Q: What does ML-r2SCAN give for V(As) (q = 0) in orthorhombic barium nickel thallium arsenide (BaNi4TlAs4) in Cmmm, No. 65 (As-rich)?
A: The defect formation energy is 1.71 eV.

Task: estimate the ML-r2SCAN result for a single strontium impurity atom in cubic iridium (Ir) in Fm-3m, No. 225.
Answer: solution energy E_sol (elemental solute reference) 3.53 eV

Q: What does ML-r2SCAN give for Al4SiC4 in P63mc (at 300 K)?
A: The lattice thermal conductivity κ_pure of isotopically pure material is 27.3 W m-1 K-1.

Task: estimate the ML-r²SCAN with HSE06 band edges result for Sr vacancy in Sr2Al2O5 in Ima2 (in the growth that favours it most) (remark: further charges may be stable).
Answer: defect formation enthalpy with the Fermi energy at midgap 0.59 eV

Q: What does ML-r²SCAN+rVV10 give for amorphous Cr0.2Ge0.7Sb0.1 (remark: a learned potential made the glass)?
A: The elastic modulus is 69 GPa.

Q: What does an ML model of a dielectric-dependent hybrid+SOC give for the interface of β-Ga1.75In0.25O3 with β-Ga0.75Al1.25O3 on a (010) β-AlIn0.25Ga0.75O3 substrate (remark: this method failed a lab check)?
A: The ΔE_v (β-In0.25Ga1.75O3 relative to β-Al1.25Ga0.75O3) is 0.04 eV.

Task: estimate the ML-r²SCAN+rVV10 result for monoclinic K3NaMg2Si2O8 in C2, No. 5.
Answer: electron band mass 0.48 m0

Task: estimate the ML-r²SCAN with hybrid band edges result for the amorphous boron oxide/monolayer molybdenum ditelluride insulator-semiconductor interface (remark: a learned potential made the glass; this method failed a lab check).
Answer: conduction band discontinuity (B2O3 relative to MoTe2) 3.06 eV